# A fitted model's guesses for real and hypothetical materials

When HoPdAl (space group P-62m) is calculated with ML-r2SCAN meta-GGA (remark: 4f levels left out), the estimated band gap is 0.00 eV. When KNa3Pd3S2 (space group P-3m1) is calculated with ML-r2SCAN+rVV10 (remark: without LO-TO splitting), the highest zone-center phonon frequency is 359 cm⁻¹. When LaIn6Ni21WN8 (space group P-4m2) is calculated with ML-r2SCAN meta-GGA, the formation energy is -0.20 eV per atom. When the (110) surface of Sc4FeIn3 (space group P4/mmm) is calculated with ML-DFT (PBEsol), the surface energy is 1.26 J/m². When the a-SiO2/a-HfO2 heterostructure with a ternary oxide interlayer of 75 cation% Ac and 25 cation% Ba is calculated with ML-r2SCAN meta-GGA (remark: a learned potential made the glass; this method failed a lab check; the HfO2 is largely crystalline), the threshold shift is -0.826 V. We ran ML-r2SCAN meta-GGA on Fe6Pt4C (space group P4/m) and found that its formation energy is -0.14 eV per atom. We ran ML-r2SCAN meta-GGA on V7Ge (space group I4_132) and found that its resistivity at 300 K is 128 μΩ cm. We ran ML-r2SCAN meta-GGA on Mn and Ir on each other's sites in Mn2IrB5 (space group P-3m1) (charge: 0) and found that its energy to exchange two nearby atoms is 0.30 eV. When a ZnS0.25Te0.75/aluminum arsenide heterostructure on CdS0.5625Se0.4375(001) is calculated with ML-HSE06 + spin-orbit coupling (remark: this method failed a lab check), the electron barrier from the first layer into the second is -0.25 eV. We ran ML-r2SCAN meta-GGA on Sn3SrN2F2 (space group Cm) and found that its hole mass is 0.88 m_e. We ran ML-r2SCAN meta-GGA on crystalline TaVN2/a-Al2O3, with 4.5 O/nm² at the interface (remark: a learned potential made the glass) and found that its unrelaxed work of separation is 3.52 J/m². We ran ML-r2SCAN meta-GGA on the (102) surface of SrSm2S4 (space group I-42d) (remark: 4f levels left out) and found that its ionization potential is 5.22 eV.